Calculated results with some random noise added

According to approximate HSE06, Sn on Si's site next to interstitial O in alpha-quartz SiO2 [P3221] has an E_bind (Sn(Si) (q = 0) + O(i) (q = 0) -> (Sn(Si)–O(i)) (q = 0), isolated defects minus complex) of -0.24 eV.
According to approximate HSE06, the La(Hf)–F(O) center in monoclinic HfO2 [P21/c] has an E_bind (Fermi energy at mid-gap, isolated defects minus complex) of 0.42 eV.